Surrogate-model predictions for possibly hypothetical materials:

ML-r²SCAN+rVV10 predicts that melt-quenched amorphous Ta₂O₅-Bi₂O₃-GeO₂-ZrO₂ (21.9 mol% GeO₂, 21.9 mol% ZrO₂ and 17.2 mol% Bi₂O₃, balance Ta₂O₅) (remark: a learned potential made the glass) has a Young's modulus E of 81 GPa.
ML-r²SCAN+rVV10 predicts that melt-quenched amorphous Si₀.₅₁P₀.₃₉Al₀.₀₇Zr₀.₀₃O₀.₈₈N₀.₈₅ (remark: a learned potential made the glass) has a Young's modulus E of 144 GPa.
ML-r²SCAN+rVV10 gives melt-quenched amorphous S₅₂Te₄₁Ga₇ (remark: a learned potential made the glass) a Young's modulus E of 18.5 GPa.
ML-r²SCAN+rVV10 gives melt-quenched amorphous C₅₅Sb₂₈B₁₇ (1.827 g/cm3) (remark: a learned potential made the glass) a Young's modulus E of 88 GPa.
ML-r²SCAN+rVV10 gives melt-quenched amorphous HfO₂-Ta₂O₅-SiO₂ (23.1 mol% SiO₂ and 15.6 mol% Ta₂O₅, balance HfO₂) (remark: a learned potential made the glass) a Young's modulus E of 108 GPa.
ML-r²SCAN+rVV10 gives melt-quenched amorphous Ta₂O₅-ZrO₂ (48.5 mol% ZrO₂, balance Ta₂O₅) (remark: a learned potential made the glass) a Young's modulus E of 103 GPa.
ML-r²SCAN+rVV10 gives melt-quenched amorphous SiO₂-CaO (26 mol% CaO, balance SiO₂) (remark: a learned potential made the glass) a Young's modulus E of 66 GPa.
ML-r²SCAN+rVV10 predicts that amorphous Y87Hf7K6 oxide (remark: a learned potential made the glass) has a Young's modulus E of 106 GPa.
ML-r²SCAN+rVV10 predicts that amorphous Ta61Mo39 oxide (remark: a learned potential made the glass) has a Young's modulus E of 67 GPa.
ML-r²SCAN predicts that amorphous Co82Si10B8 (remark: a learned potential made the glass; the modulus is about 15% above a fully relaxed glass's) has a Young's modulus E of 164 GPa.
ML-r²SCAN+rVV10 gives melt-quenched amorphous SiO₂-Al₂O₃-TeO₂ (18.2 mol% TeO₂ and 13.6 mol% Al₂O₃, balance SiO₂) (remark: a learned potential made the glass) a Young's modulus E of 64 GPa.
ML-r²SCAN+rVV10 gives amorphous Fe54Ta46 oxide (remark: a learned potential made the glass) a Young's modulus E of 90 GPa.